None of the values below was calculated or measured; each is a machine-learned estimate of what the named method would yield. Some random noise has been added.

For Ag(111) on LaAlO3(10-14) (rhombohedral perovskite structure) with N impurities at 2.5e14 cm⁻² between them (remark: not checked against measurements), ML-estimated r2SCAN gives the relaxed work of separation (impurity left on the energetically preferred surface) as 1.16 J/m².
Checked the ML-estimated r2SCAN relaxed work of separation (cost per unit area of detaching the film, with the impurity on the more favourable face) for Mo(110) on HfO2(101) (tetragonal zirconia structure) with O at 0.56 monolayer coverage between them (remark: not checked against measurements) and got 0.97 J/m2.
With ML-estimated HSE06, the pairing energy (isolated neutral defects minus neutral pair, positive if bound) for the 1NN complex of the Cu_i defect with Be at a site normally held by Ge in SiGe is about 1.38 eV.
If you need the interstitial-to-cluster binding energy for the C_i defect trapped by a cluster of four P substituted next to a vacancy in germanium (remark: all defects neutral), ML-estimated HSE06 gives about 1.4 eV.
Property: incremental interstitial binding energy; system: the O interstitial bound to a dopant-vacancy complex of composition Al4V in Ge (remark: all defects neutral); ML-estimated HSE06 value: 4.5 eV.
Turning to the first-neighbour pair formed by a single Ti interstitial and the S_i defect in C, the ML-estimated HSE06 neutral-pair binding energy amounts to 6.29 eV.
With the ML-estimated HSE06 functional, the interstitial detachment energy (cost of moving the added interstitial far from the cluster, all species neutral) for a vacancy with four S on neighbouring lattice sites in silicon after capturing the Li interstitial works out to 1.30 eV.
System: a cluster of one Bi and three S substituted next to a vacancy in germanium; functional: ML-estimated HSE06; total binding energy (neutral cluster relative to all its separate neutral parts, positive if bound): about 7.8 eV.
Turning to the dopant-decorated vacancy N2BeV in Ge (remark: all defects neutral), the ML-estimated HSE06 cumulative binding energy amounts to about 4.06 eV.
Estimated best-site segregation energy (interface minus semiconductor interior) for the C_Si substitutional defect at the junction of Pd5In3 (relaxed from COD 1539292) and Si(111) (remark: an idealized interface) (ML-estimated r2SCAN): -0.6 eV.
We report the ML-estimated r2SCAN relaxed work of adhesion for CuAu(101) on Ti-ended TiB2(0001) (aluminium diboride structure) with Mn at a coverage of 0.19 ML trapped beneath the film (remark: not checked against measurements) as 3.4 J/m².
The ML-estimated HSE06 functional places the complex binding energy (sum of the two neutral formation energies minus that of the neutral pair) for the 1NN complex of Te occupying one O site with Na at a site normally held by Ti in rutile TiO2 at 3.89 eV.
Density functional theory with ML-estimated HSE06 puts the binding energy (neutral pair relative to its separate neutral parts, positive if bound) for the 1NN complex of a single Ba atom replacing Si with the Zr_i defect in silicon at about 2.65 eV.
For one Sc atom in an interstitial position located at the Si(001)/La (fcc) boundary (remark: an idealized interface), we find the ML-estimated r2SCAN segregation energy (negative when the best interface site is more stable than a site inside the semiconductor) to be -1.28 eV.
Evaluating the best-site segregation energy (interface minus semiconductor interior) for interstitial Pt where Y2Au (relaxed from COD 2018284) meets Si(001) (remark: an idealized interface) with ML-estimated r2SCAN gives -3.1 eV.
